Machine-learning estimates, not calculations

monoclinic zirconium(IV) oxide, complex formed by boron substituting for zirconium and aluminum substituting for zirconium by ML-estimated HSE06 => binding energy (positive if they attract) (Al_Zr(0) + B_Zr(0) → Al_Zr–B_Zr(0)) 1.39 eV
beta-Ga2O3 (space group C2/m), Ge on Ga's site next to Zn on Ga's site by ML-predicted HSE06 => binding energy (positive if they attract) (Fermi level at the conduction band's bottom) 0.52 eV
hexagonal gallium mononitride, complex formed by potassium substituting for gallium and aluminum substituting for gallium by surrogate HSE06 => binding energy (positive if they attract) (Al_Ga(0) + K_Ga(-1) → Al_Ga–K_Ga(-1)) 0.23 eV
monoclinic hafnium(IV) oxide (space group P2_1/c), complex formed by tantalum substituting for hafnium and niobium substituting for hafnium by ML-estimated HSE06 => binding energy (positive if they attract) (between neutral defects) 0.37 eV
diamond cubic elemental silicon (space group Fd-3m), complex formed by interstitial silicon and a substitutional nitrogen impurity by estimated HSE06 => binding energy (positive if they attract) (between neutral defects) 3.06 eV
α-aluminum(III) oxide (space group R-3c), complex formed by silicon substituting for aluminum and boron substituting for aluminum by ML-predicted HSE06 (remark: shallow levels aren't counted) => transition level above valence band (+1/-1) 6.44 eV
α-quartz silicon(IV) oxide (space group P3_221), complex formed by yttrium substituting for silicon and carbon substituting for oxygen by estimated HSE06 => binding energy (positive if they attract) (C_O(-2) + Y_Si(-1) → C_O–Y_Si(-3)) -1.16 eV
ordered ferroelectric Hf0.5Zr0.5O2, Se_i diffusion, neutral by ML-HSE06 => migration barrier 0.94 eV
InGaZnO4 (space group P2/m), Lu migration by the interstitial mechanism, ordered crystalline, charge +3 by ML-r2SCAN => migration barrier 1.59 eV
bixbyite diindium trioxide, migration of the Te_O–V_O pair, +2 charge state by estimated HSE06 => migration barrier 2.51 eV
4H-carborundum, complex formed by fluorine substituting for silicon and boron substituting for silicon by surrogate HSE06 (remark: shallow levels aren't counted) => transition level above valence band (+2/+1) 0.87 eV